Approximate values: calculated results with some random noise added.

If you need the transition level (+2/0) above Ev for fluorine at the oxygen position complexed with fluorine at the oxygen position in α-beryllium oxide, approximate PBE0 gives 7.2 eV.
Checked the approximate HSE06 acceptor level (0/-1) above Ev for a phosphorus-on-indium antisite complexed with carbon at the phosphorus position in zinc-blende indium phosphide (F-43m) and got about 1.57 eV.
In this work, the transition level (-1/-3) above Ev for magnesium at the hafnium position complexed with lanthanum at the hafnium position in monoclinic hafnia (remark: the host may rearrange around La_Hf–Mg_Hf(-1)) at the approximate HSE06 level is 1.5 eV.
Estimated triple acceptor level (-2/-3) above Ev for a lattice vacancy in diamond-cubic germanium (Fd-3m) (approximate HSE06): about 0.75 eV.
Q: What is the approximate HSE06 transition level (0/-2) above Ev for an interstitial hydrogen atom complexed with an interstitial hydrogen atom in bixbyite yttria? A: about 3.73 eV.
Based on approximate HSE06, the acceptor level (0/-1) above Ev for nitrogen at the oxygen position complexed with magnesium at the hafnium position in HfO2 (hafnia) (Pca2_1) (remark: the host may rearrange around Mg_Hf–N_O(0); Mg_Hf–N_O(-1) has rearranged away from the named sites; the host may rearrange around Mg_Hf–N_O(-1)) is estimated at 2.48 eV.
Applied to lithium at the aluminum position complexed with beryllium at the aluminum position in 2H-aluminum nitride, approximate HSE06 gives the double acceptor level (-1/-2) above Ev as about 1.1 eV.
The donor level (+1/0) above Ev for boron at the gallium position complexed with boron at the gallium position in wurtzite gallium nitride (P6_3mc), according to approximate r²SCAN, is 0.7 eV.
Evaluating the transition level (+3/+1) above Ev for tin at the gallium position complexed with nitrogen at the oxygen position in InGaZnO4 (IGZO) (P2/m, atomically ordered alloy) (remark: the host may rearrange around N_O–Sn_Ga(+3)) with approximate PBE0 gives about 1.17 eV.
Turning to silicon at the hafnium position complexed with aluminum at the hafnium position in baddeleyite-type hafnia (remark: the host may rearrange around Al_Hf–Si_Hf(+1)), the approximate PBE0 donor level (+1/0) above Ev amounts to 1.0 eV.
